# Properties predicted by machine learning (not first-principles results)

- Si₂₄.₄La₆.₈Y₄.₇O₆₀.₃N₃.₈ glass: ML-HSE06 (remark: a learned potential made the glass) predicted gap with tail states 5.2 eV
- Ni₃Au₄Al in P4/mmm: ML-r²SCAN plasma frequency 5.0 eV
- NbMnP in P-62m: ML-r²SCAN shear modulus 110 GPa
- MgGa₁₄TcN₁₆ in Cm: ML-r²SCAN bulk modulus 190 GPa